However they are worded, all statements below give machine-learned estimates of the named method's results, not calculations or measurements. Some random noise has been added.

The table lists the ML-predicted HSE06 binding energy (separated minus paired, all defects neutral) for an extra Cl atom between lattice sites with Co occupying one Si site as its nearest neighbour in silicon as 0.6 eV.
For the pairwise binding energy of the nearest-neighbour configuration of F at a site normally held by O and interstitial Nb in θ-Al2O3 (remark: all defects neutral), ML-predicted HSE06 yields -0.5 eV.
The ML-predicted r2SCAN data give the segregation energy (energy change on moving the dopant from inside the semiconductor to its most stable interface site) for an interstitial Pt atom at the Si(001) face beneath a layer of Pt2Ge (Fe2P type) (remark: an idealized interface) as -2.1 eV.
For reference, the ML-predicted r2SCAN segregation energy per dopant atom for the Pt3In (relaxed from COD 9009698)/Si(110) heterointerface hosting interstitial S (remark: an idealized interface) is -1.8 eV.
Method: ML-predicted r2SCAN; property: relaxed work of separation (impurity left on the energetically preferred surface); structure: W(110) on N-ended TaN(10-12) (tungsten carbide structure) with 4.7 atoms of B per square nanometre where the two meet (remark: not checked against measurements); value: 3.1 J/m².
In the ML-predicted HSE06 description of Pt on the Ge sublattice as a nearest neighbour of the B_Ge substitutional defect in germanium, the neutral binding energy (referenced to the two isolated neutral defects, positive if pairing is favoured) is about 0.1 eV.
With exchange and correlation described by ML-predicted HSE06, the pairwise binding energy for a complex of B at an interstitial site and a substitutional Sr atom at nearest-neighbour separation in Ge (Fd-3m) (remark: all defects neutral) is 2.4 eV.
For a system consisting of the PtGa2/Ge(111) heterointerface hosting C on a host lattice site (remark: an idealized interface), the ML-predicted r2SCAN segregation energy (negative when the best interface site is more stable than a site inside the semiconductor) is 0.6 eV.
Within ML-predicted HSE06, the binding energy for the Br-on-O substitution with S on the O sublattice as its nearest neighbour in θ-Al2O3 (remark: all defects neutral) comes to -1.3 eV.
